Machine-learning estimates, not calculations

Formula; Theory; Remark; Work of separation [J/m²]
cubic NbN(100) on a MnIr(110) substrate; ML-estimated r²SCAN+rVV10; -; 2.96
Cmcm CrB(111) on P213 PtAl(100); ML-estimated r²SCAN+rVV10; -; 2.95
Na(110)/X2 oxyorthosilicate-type Y2SiO5(−111); ML-estimated r²SCAN+rVV10; this method failed a lab check: a work of adhesion's change between two substrates; 0.79
monoclinic MoO2(100) on a Ta5Si3(101) substrate; ML-estimated r²SCAN+rVV10; -; 2.91